Q: What does ML-r2SCAN meta-GGA give for a Fe8 Sc3 Y1(11-20) slab (R3m)?
A: The E_vac − EF is 3.65 eV.

Task: estimate the ML-HSE06 with spin–orbit coupling result for Al0.4375Ga0.5625As/In0.3125Al0.5Ga0.1875P on AlP(001) (remark: this method failed a lab check).
Answer: valence-band edge of Al0.4375Ga0.5625As above that of In0.3125Al0.5Ga0.1875P 0.62 eV